Surrogate-model predictions for real and hypothetical materials (not simulated directly):

Ag4SbS5 [I4/m, no. 87] was studied in ML-r²SCAN, where its cohesive energy including spin-orbit coupling equals 2.96 eV atom⁻¹. Within ML-r²SCAN, BiCu8Ca3 [R3m, no. 160] is found to have a cohesive energy including spin-orbit coupling of 3.39 eV atom⁻¹. BaSrTe4Au [P-42m] was studied in ML-r²SCAN, where its cohesive energy including spin-orbit coupling equals 3.35 eV atom⁻¹. Within ML-r²SCAN, RuBiO2 [R-3m, no. 166] is found to have a cohesive energy including spin-orbit coupling of 4.21 eV atom⁻¹. In6PbCl8 [R-3, no. 148] was studied in ML-r2SCAN+rVV10, where its cohesive energy including spin-orbit coupling equals 2.80 eV atom⁻¹. Co6Pd5Mn [Cmmm, no. 65] was studied in ML-r²SCAN, where its cohesive energy including spin-orbit coupling equals 4.33 eV atom⁻¹. V4SnS8 [C2/m, no. 12] was studied in ML-r²SCAN, where its cohesive energy including spin-orbit coupling equals 4.47 eV atom⁻¹. Within ML-r²SCAN, Hf2ScY2Ge4 [P21/c, no. 14] is found to have a cohesive energy including spin-orbit coupling of 5.27 eV atom⁻¹. CuBi4S7 [C2/m, no. 12] was studied in ML-r²SCAN, where its cohesive energy including spin-orbit coupling equals 2.89 eV atom⁻¹. Within ML-r²SCAN, AgIr4Ti5 [P4/mmm, no. 123] is found to have a cohesive energy including spin-orbit coupling of 5.90 eV atom⁻¹. Within ML-r²SCAN, BeMg3S4 [Pmn21, no. 31] is found to have a cohesive energy including spin-orbit coupling of 4.13 eV atom⁻¹. Within ML-r²SCAN, Au13Ag3Ni3Cu8Sc2 [C2/m, no. 12] is found to have a cohesive energy including spin-orbit coupling of 3.95 eV atom⁻¹. Hf3Ru3Ge2Sn [P-62m, no. 189] was studied in ML-r²SCAN, where its cohesive energy including spin-orbit coupling equals 5.95 eV atom⁻¹. AgTa2Te4 [Pm] was studied in ML-r2SCAN+rVV10, where its cohesive energy including spin-orbit coupling equals 4.28 eV atom⁻¹. Within ML-r2SCAN+rVV10, CsTe [I4/mcm, no. 140] is found to have a cohesive energy including spin-orbit coupling of 2.57 eV atom⁻¹. Within ML-r²SCAN, Rh5Y2As2 [P4/mmm, no. 123] is found to have a cohesive energy including spin-orbit coupling of 5.27 eV atom⁻¹.